crystal; functional; remark; barrier height ΦBn [eV]
Pt3Te4/SiGe(110) metal-semiconductor junction; ML-r2SCAN with HSE06 band edges; this method failed a lab check; 0.82
Ru2B3/SiGe(100) metal-semiconductor junction; ML-r2SCAN with HSE06 band edges; this method failed a lab check; 0.68
IrSi/GaN(10-10) metal-semiconductor junction; ML-r2SCAN with HSE06 band edges; this method failed a lab check; 0.86
PtGe/4H-SiC(000-1) metal-semiconductor junction; ML-r2SCAN with HSE06 band edges; this method failed a lab check; 1.16